According to ML-r²SCAN, La5Au4Al (space group #123) has an elastic constant (C13) of 56 GPa. According to ML-r²SCAN, Ti5MnLi4 (space group P4/mmm) has an elastic constant (C13) of 46 GPa. According to ML-r²SCAN, AuZr4Ru5 (space group #123) has an elastic constant (C13) of 123 GPa. At the ML-r²SCAN level, La2Mg3Ag2 (space group #12) shows an elastic constant (C13) of 33 GPa. At the ML-r²SCAN level, Zr2Ta2AlGaC2 (space group #139) shows an elastic constant (C13) of 102 GPa. At the ML-r²SCAN level, SrMg3In (space group #189) shows an elastic constant (C13) of 24 GPa. At the ML-r2SCAN+U level, KFe5Si2O12 (space group C2) shows an elastic constant (C13) of 69 GPa. At the ML-r²SCAN level, Ti8C4O3N (space group #166) shows an elastic constant (C13) of 143 GPa. At the ML-r²SCAN level, Hf2PtAsP (space group #194) shows an elastic constant (C13) of 124 GPa. According to ML-r2SCAN+rVV10, Y6PTe5 (space group #12) has an elastic constant (C13) of 51 GPa. At the ML-r2SCAN+U level, Ag6MnF8 (space group #148) shows an elastic constant (C13) of 61 GPa. At the ML-r²SCAN level, Y2MnNiSi2 (space group #62) shows an elastic constant (C13) of 57 GPa. According to ML-r²SCAN, HgTl2F8 (space group C2/m) has an elastic constant (C13) of 65 GPa. At the ML-r²SCAN level, SO3 (space group #7) shows an elastic constant (C13) of 8 GPa. At the ML-r²SCAN level, Li2Er2B2TeO10 (space group P21/c) shows an elastic constant (C13) of 82 GPa. According to ML-r²SCAN, Zr3Ni4 (space group #148) has an elastic constant (C13) of 123 GPa.